Compound & Symmetry & Functional & Predicted energy band gap [eV] \\
\hline
Zn$_{4}$S$_{3}$Se & R3m & ML-HSE06 & 2.9 \\
C$_{14}$H$_{13}$N$_{5}$ORu & P$\bar{1}$ & ML-HSE06 & 3.3 \\
Mo$_{4}$Zr$_{2}$Cr$_{3}$N$_{3}$ (molybdenum zirconium chromium nitride) & P$\bar{3}$1m & ML-HSE06 & 0.0 \\
InMo3N5 & P-1 & ML-HSE06 & 0.0 \\
Sr2InPN4 & Pmn21 & ML-HSE06 & 1.8 \\
Mg$_{3}$Zr$_{3}$Mo$_{2}$WO$_{18}$ & P2$_{1}$/c & ML-DD-r2SCANH with spin-orbit coupling & 4.9 \\
Li5Mn2V2P7O26 & P3c1 & ML-HSE06 & 2.2 \\
Mn$_{2}$AlO$_{6}$ (manganese aluminum oxide) & P$\bar{4}$m2 & ML-HSE06 & 0.0 \\
Sc$_{2}$TeSe$_{2}$ & I4$_{1}$md & ML-GW (G₀W₀@r2SCAN) & 1.7 \\
LaBiMo2O9 & Cmcm & ML-HSE06 & 4.4 \\
Cd$_{3}$Zn$_{2}$SSe$_{4}$ & Imm2 & ML-HSE06 & 1.8 \\
Tl$_{4}$Ge$_{2}$O$_{8}$(OH)F$_{3}$ & Pc & ML-HSE06 & 1.6 \\
Sc2SrSn2 & P4/mbm & ML-HSE06 & 0.0 \\
Ra$_{3}$Ir$_{2}$O$_{9}$ (radium iridium oxide) & R$\bar{3}$c & ML-HSE06 & 2.4 \\
SrTiSb2 & R-3m & ML-HSE06 & 0.0 \\
SrSi2B2O8 & Pnma & ML-DD-r2SCANH with spin-orbit coupling & 9.9 \\